{"formula": "BaSnxGe1−xO3 (x = 0.5)/LaAlxGa1−xO3 (x = 0.5) heterojunction, pseudomorphic on DyLuO3(001)", "xc": "an ML model of a dielectric-dependent hybrid + SOC", "remark": "this method failed a lab check", "conduction band offset Ec(LaAl0.5Ga0.5O3) − Ec(BaSn0.5Ge0.5O3) [eV]": 3.6}
{"formula": "BaxCa1−xGeO3 (x = 0.5)/NaTaxNb1−xO3 (x = 0.5) heterojunction, pseudomorphic on KTa0.5Sb0.5O3(001)", "xc": "an ML model of a dielectric-dependent hybrid + SOC", "remark": "this method failed a lab check", "conduction band offset Ec(NaTa0.5Nb0.5O3) − Ec(Ba0.5Ca0.5GeO3) [eV]": 1.4}
{"formula": "KTaxSb1−xO3 (x = 0.5)/LaxBi1−xInO3 (x = 0.5) heterojunction, pseudomorphic on LaScO3(001)", "xc": "an ML model of a dielectric-dependent hybrid + SOC", "remark": "this method failed a lab check", "conduction band offset Ec(La0.5Bi0.5InO3) − Ec(KTa0.5Sb0.5O3) [eV]": 0.5}
{"formula": "Sr0.5Pb0.5Sn0.75Ti0.25O3/LaScO3 heterojunction, pseudomorphic on Sr0.5Pb0.5Hf0.25Ti0.75O3(001)", "xc": "an ML model of a dielectric-dependent hybrid + SOC", "remark": "this method failed a lab check", "conduction band offset Ec(LaScO3) − Ec(Sr0.5Pb0.5Sn0.75Ti0.25O3) [eV]": 1.7}